Within ML-DFT (r2SCAN), BaSrZn10 (Pmmm) is found to have a volume-specific absorption cross-section σ_abs/V of a small sphere in H₂O (400–700 nm) of 12.9 μm²/μm³.
Sc₅Ru₃ (P6₃/mcm) was studied in ML-DFT (r2SCAN), where its volume-specific absorption cross-section σ_abs/V of a small sphere in H₂O (400–700 nm) equals 12.1 μm²/μm³.
Mg₅Ga₁₀SnPd₆ (Pnn2) was studied in ML-DFT (r2SCAN), where its volume-specific absorption cross-section σ_abs/V of a small sphere in H₂O (400–700 nm) equals 13.9 μm²/μm³.
AgCoSe4 (P2/m) was studied in ML-DFT (r2SCAN), where its volume-specific absorption cross-section σ_abs/V of a small sphere in H₂O (400–700 nm) equals 15.1 μm²/μm³.
Pd₂AuSi (Fmmm) was studied in ML-DFT (r2SCAN), where its volume-specific absorption cross-section σ_abs/V of a small sphere in H₂O (400–700 nm) equals 17.8 μm²/μm³.
Y₂Cu₄AuSi₃ (P4̄m2) was studied in ML-DFT (r2SCAN), where its volume-specific absorption cross-section σ_abs/V of a small sphere in H₂O (400–700 nm) equals 20.8 μm²/μm³.
Ca6YSnSe4S4 (Cmmm) was studied in ML-r2SCAN+rVV10, where its volume-specific absorption cross-section σ_abs/V of a small sphere in H₂O (400–700 nm) equals 3.06 μm²/μm³.
Within ML-DFT (r2SCAN), YAuMgIn (F4̄3m) is found to have a volume-specific absorption cross-section σ_abs/V of a small sphere in H₂O (400–700 nm) of 15.6 μm²/μm³.